amorphous Zr81B19 oxynitride with 50% N
functional: ML-r2SCAN+rVV10
remark: a learned potential made the glass
density: 5.19 g/cm^3